compound, symmetry, functional, electron effective mass along the c axis [mₑ]
Ga6Ba5O14, "Cmc21, no. 36", ML-r²SCAN, 0.41
Ca3CdON2, P4/mmm, ML-r²SCAN, 1.55
MoW2N2Se4, "P3m1, no. 156", ML-r²SCAN+rVV10, 1.93
Al4Cs3FrSb4O14, "P-1, no. 2", ML-r²SCAN, 1.63
Cs2AgZn(SCAs)5, Pmn21, ML-r²SCAN, 1.96
PtNd2RaO5, "P4/mbm, no. 127", ML-r²SCAN, 0.70
VBiBaO5, "Pbca, no. 61", ML-r²SCAN, 4.3
YAg2KCl6, "R3, no. 146", ML-r²SCAN+rVV10, 0.49